Surrogate-model predictions for known or invented materials (not first-principles results):

With ML-RPBE, we obtain for a (114)-oriented Ca2Cd3Si surface (space group I41/amd, no. 141) an adsorption energy of N by RPBE of -0.32 eV.

With ML-RPBE, we obtain for a (11-1)-oriented Zr2TePt3Au6O15 surface (space group C2, no. 5) an adsorption energy of H by RPBE of -1.17 eV.